# Predictions of a model fitted to DFT for real and hypothetical materials

At the ML-r²SCAN+rVV10 shifted to the HSE06 gap level, SrHf3Tl2Cu2Se9 [P-1] shows a direct contribution to the absorption coefficient at 589 nm of 3 per μm.
At the ML-r²SCAN shifted to the HSE06 gap level, Na3SbO(PO4)2 [P212121] shows a direct contribution to the absorption coefficient at 589 nm of 0 per μm.
At the ML-r²SCAN+rVV10 shifted to the HSE06 gap level, Tl2Sc2YS6 [C2/m] shows a direct contribution to the absorption coefficient at 589 nm of 0 per μm.
At the ML-r²SCAN+rVV10 shifted to the HSE06 gap level, K5LuAg2Se3 [Cmcm] shows a direct contribution to the absorption coefficient at 589 nm of 5 per μm.
At the ML-r²SCAN+U shifted to the HSE06 gap level, Na2LiNi3O6 [P-1] shows a direct contribution to the absorption coefficient at 589 nm of 0 per μm.
According to ML-r²SCAN+rVV10 shifted to the HSE06 gap, C12H10ClBrN2O2 [P-1] has a direct contribution to the absorption coefficient at 589 nm of 0 per μm.
At the ML-r²SCAN shifted to the HSE06 gap level, La3YMg2O8 [P4mm] shows a direct contribution to the absorption coefficient at 589 nm of 0 per μm.
According to ML-r²SCAN shifted to the HSE06 gap, Ba2ThZrO6 [R-3] has a direct contribution to the absorption coefficient at 589 nm of 0 per μm.
According to ML-r²SCAN+rVV10 shifted to the HSE06 gap, Zr2IBrN2 [P1] has a direct contribution to the absorption coefficient at 589 nm of 0 per μm.
At the ML-r²SCAN shifted to the HSE06 gap level, SrY2F8 [C2] shows a direct contribution to the absorption coefficient at 589 nm of 0 per μm.
According to ML-r²SCAN+rVV10 shifted to the HSE06 gap, ScPaSe4 [C2/m] has a direct contribution to the absorption coefficient at 589 nm of 0 per μm.
According to ML-r²SCAN shifted to the HSE06 gap, LiCa7Sn3H3 [Pnma] has a direct contribution to the absorption coefficient at 589 nm of 41 per μm.